Learned estimates of DFT results for materials that may not exist:

Calculations on orthorhombic Na3SnF7 (Imma) with ML-r²SCAN+rVV10 yield a predicted band gap of 5.6 eV.
With ML-r²SCAN+rVV10 with HSE06 band edges, we obtain for CuZn(110) on SrF2(110) (fluorite structure) a Schottky barrier Φ_n of 3.9 eV.
Calculations on tetragonal CuIn16Ga15Sb32 (I-4m2) with ML-r²SCAN+rVV10 yield a predicted band gap of 0.0 eV.
With ML-HSE06 with spin–orbit coupling, we obtain for the indium antimonide–AlGaSb (31.25% Al) heterointerface on a (001) GaAs substrate (remark: this method failed a lab check) a valence band offset (InSb relative to Al0.3125Ga0.6875Sb) of 0.4 eV.
Calculations on trigonal BaY16Al7Cu16 (P321) with ML-r2SCAN meta-GGA yield a formation energy per atom of -0.3 eV/atom.
Calculations on Ba5Mn2Ga3Fe28Pt (I-4m2) with ML-r2SCAN meta-GGA yield a formation energy per atom of 0.1 eV/atom.
With ML-r²SCAN+rVV10 with HSE06 band edges, we obtain for B3 beryllium telluride (100) with a body-centered cubic vanadium (110) overlayer (remark: this method failed a lab check) a Schottky barrier Φ_n of 1.6 eV.
Calculations on trigonal SrMg2N2 (0001) with a pyrite copper disulfide (100) overlayer with ML-r²SCAN+rVV10 with HSE06 band edges (remark: this method failed a lab check) yield a Schottky barrier Φ_n of 2.6 eV.
With ML-r2SCAN meta-GGA, we obtain for yttrium in rhodium at 500 K a GB segregation free energy of -1.2 eV.
With ML-r²SCAN+rVV10, we obtain for trigonal KLiPdCl6 (P-31c) a formation energy per atom of -1.4 eV/atom.
Calculations on the GaAsSb (93.75% Sb)–AlGaSb (87.5% Al) heterointerface on a (001) GaSb substrate with ML-HSE06 with spin–orbit coupling (remark: this method failed a lab check) yield a conduction band offset (Al0.875Ga0.125Sb relative to GaAs0.0625Sb0.9375) of 0.5 eV.
With ML-r²SCAN+rVV10, we obtain for cubic carbon (100) with a hexagonal LiPd (0001) overlayer (remark: this method failed a lab check) a W_sep of 3.8 J/m^2.